- Fm-3m LiBr(100) on P21/m HfS3(001): ML-r²SCAN+rVV10 with HSE06 band edges VBO (LiBr − HfS$_3$) -0.4 eV
- junction between strontium stannate and KTa$_{0.75}$Nb$_{0.25}$O$_3$ grown on SrSnO$_3$(001): an ML model of a dielectric-dependent hybrid+SOC (remark: this method failed a lab check) CBO (KTa$_{0.75}$Nb$_{0.25}$O$_3$ − SrSnO$_3$) -0.3 eV
- Cs$_2$MgZn$_2$Te$_3$S (space group Ibam): ML-r2SCAN electronic part of the relative permittivity at the r²SCAN level 4.9
- calcium titanium oxide (Ca$_6$TiO$_8$) (space group Fmmm), (100) surface plane: ML-r2SCAN IP 4.5 eV